These calculated values have been blurred a little, so none is exact

monoclinic HfO2, Ta at a Hf site next to an extra, interstitial N atom by approximate HSE06 (remark: Ta_Hf–N_i can rearrange into a lower defect; N_i(-3) can rearrange into a lower defect; the host may rearrange around N_i(-3); N_i can rearrange into a lower defect) -> binding energy associated with Ta_Hf(0) + N_i(-3) → Ta_Hf–N_i(-3) 0 eV